Estimates from a network trained on simulations for possibly hypothetical materials (not calculations).

ML-DFT-r2SCAN gives Hf3Pd2CuZn3 (P-62m) a predicted band gap of 0.0 eV.